A neutral Ca vacancy in Ca2Mg3Zr3SnAu8 (space group C2/m) (Ca-rich) was studied in ML-r2SCAN meta-GGA, where its formation energy equals 2.56 eV.
Within an ML model of the study of adsorption in HSE06+D4 (starting from r2SCAN+rVV10's structures), a (101̄)-oriented surface of calcium cerium zirconium arsenide (Ca₂CeZrAs₄) (space group P2/m) is found to have an adsorption energy of O by HSE06+D4 of 0.05 eV.